crystal & symmetry & case & theory & remark & E(-1/0) - E_VBM [eV] \\
\hline
Sr2BiScO6 & P21/c & Mn on Sc's site & ML-HSE06 & further charges may be stable & 2.45 \\
TlSrTeI & No. 160 & selenium substitutional on iodine & ML-r2SCAN+rVV10 with HSE06 band edges & further charges may be stable & 0.22 \\
α-GaGeTe & - & tellurium monovacancy & ML-r2SCAN+rVV10 with HSE06 band edges & further charges may be stable & 0.41 \\
orthorhombic Sr₂ScGaO₅ & - & magnesium substitutional on gallium & ML-r2SCAN with HSE06 band edges & further charges may be stable & 0.72 \\
ZnGa3ON3 & P1 & F on O's site & ML-HSE06 & further charges may be stable & 2.66 \\
Al3MoW2N9 & Pmna & W vacancy & ML-r2SCAN with HSE06 band edges & further charges may be stable & 2.12 \\
InSbS & No. 12 & sulfur monovacancy & ML-r2SCAN+rVV10 with HSE06 band edges & further charges may be stable & 1.23 \\
SrNbCl₇ & No. 205 & interstitial chlorine & ML-r2SCAN with HSE06 band edges & further charges may be stable & 2.04 \\
CaMo₂O₇ & No. 4 & lithium substitutional on calcium & ML-HSE06 & further charges may be stable & 1.17 \\
CsAgO & No. 139 & fluorine substitutional on oxygen & ML-r2SCAN+rVV10 with HSE06 band edges & further charges may be stable & 1.98 \\
AgCuZnSnSe4 & I-4 & Ag vacancy & ML-HSE06 & further charges may be stable & 0.04 \\
SnO₂ & No. 227 & chromium substitutional on tin & ML-r2SCAN with HSE06 band edges & further charges may be stable & 3.06 \\